glassy Bi$_{0.55}$Ta$_{0.3}$Nb$_{0.08}$Si$_{0.07}$O$_{1.915}$; ML-r2SCAN+rVV10 (remark: a learned potential made the glass); Young's modulus: 62 GPa
single-layer BiOBr/Zr (0001); ML-r2SCAN+rVV10 with HSE06 band edges (remark: this method failed a lab check); electron barrier: -0.57 eV